Sr6MgSn(AlO3)6 (R-3) was studied in ML-r2SCAN, where its bulk modulus equals 97 GPa. A neutral lanthanum vacancy (VLa) in LaY3ZnGe5Rh (C2/m) (at the La-rich extreme) was studied in ML-r2SCAN, where its formation energy equals 4.14 eV.